Estimates from a network trained on simulations.

Crystal; Symmetry; Theory; Result
AlSb/In0.875Ga0.125As0.875Sb0.125 heterojunction, (110) orientation, at the in-plane lattice constant of Al0.1875Ga0.8125Sb; -; ML-HSE06 + SOC; predicted E_g(In0.875Ga0.125As0.875Sb0.125) 0.129 eV
tetragonal ZnPd5Si; P4/mmm, #123; ML-r2SCAN; density of states at the Fermi level 0.377 per eV per atom